Q: What does ML-r²SCAN give for crystalline CuRh on a-HfO2, interfacial oxygen 2 nm⁻² (remark: a learned potential made the glass; this method failed a lab check)?
A: The effective work function of the metal on the dielectric is 5.2 eV.

Q: What does ML-r²SCAN give for PdZr on a-HfO2 (remark: a learned potential made the glass; this method failed a lab check)?
A: The effective work function of the metal on the dielectric is 3.6 eV.